ML estimates (not calculations):

At the ML-r2SCAN+rVV10 with HSE06 band edges level, V<sub>Te</sub> in zincblende MgTe (in the growth that favours it most) (remark: further charges may be stable) shows an energy of defect formation with the Fermi level at the gap centre of 2.0 eV.
At the ML model of the study of a defect (r2SCAN+rVV10, against HSE06's band edges) level, the hydrogen interstitial in orthorhombic MgCu2SiTe4 (Pmn21) (remark: further charges may be stable) shows a defect formation energy at mid-gap under the most favorable growth conditions of 1.3 eV.
According to ML-r2SCAN+rVV10 with HSE06 band edges, V<sub>Hg</sub> in copper mercury aluminum telluride (CuHgAlTe<sub>3</sub>) (Cm) (in the growth that favours it most) (remark: further charges may be stable) has an energy of defect formation with the Fermi level at the gap centre of 0.2 eV.
At the ML-r2SCAN with HSE06 band edges level, Cl on O's site in LiNbO3 (R-3) (in the growth that favours it most) (remark: further charges may be stable) shows an energy of defect formation with the Fermi level at the gap centre of 0.8 eV.